Estimates from a network trained on simulations for materials that may not exist

We ran ML-r²SCAN on SnMoO4 (I41/a) (300 K) and found that its median group speed of heat-conducting phonon modes is 2.26 km s⁻¹.
We ran ML-r²SCAN on BaMgPCl (P4/nmm) (300 K) and found that its median group speed of heat-conducting phonon modes is 2.18 km s⁻¹.
When Rb2La2Ta2O9 (P21/c) (at 300 K) is calculated with ML-r²SCAN, the median group speed of heat-conducting phonon modes is 2.21 km s⁻¹.
We ran ML-r²SCAN on Li2Sc2SiP2O11 (R3) (at 300 K) and found that its median group speed of heat-conducting phonon modes is 3.95 km s⁻¹.
When Ba3Sc4Se3N4 (Cc) (300 K) is calculated with ML-r²SCAN+rVV10, the median group speed of heat-conducting phonon modes is 2.17 km s⁻¹.
We ran ML-r²SCAN+U on magnesium sulfate (MgSO4) (Pnma) (300 K) and found that its median group speed of heat-conducting phonon modes is 3.38 km s⁻¹.
When BaTlS3 (P21) (300 K) is calculated with ML-r²SCAN+rVV10, the median group speed of heat-conducting phonon modes is 1.40 km s⁻¹.
When MnGe3P2Se4S7 (I4mm) (300 K) is calculated with ML-r²SCAN+rVV10, the median group speed of heat-conducting phonon modes is 1.81 km s⁻¹.
When SrBiO2F (P21/m) (at 300 K) is calculated with ML-r²SCAN, the median group speed of heat-conducting phonon modes is 1.90 km s⁻¹.
We ran ML-r²SCAN on TiSn2O6 (P42/mnm) (300 K) and found that its median group speed of heat-conducting phonon modes is 3.81 km s⁻¹.
When strontium orthostannate (Sr2SnO4) (Cmce) (300 K) is calculated with ML-r²SCAN, the median group speed of heat-conducting phonon modes is 2.97 km s⁻¹.
When Zn15Ga7Sb7Te14S (R3m) (300 K) is calculated with ML-r²SCAN, the median group speed of heat-conducting phonon modes is 1.93 km s⁻¹.